Task: estimate the ML-r2SCAN+rVV10 result for Sc₄As₂Se₃ in Immm.
Answer: DOS at EF 0.079 per eV per atom

Task: estimate the ML-r2SCAN+rVV10 result for La₅ZnCa₂ in Pnma.
Answer: D(EF) 1.00 per eV per atom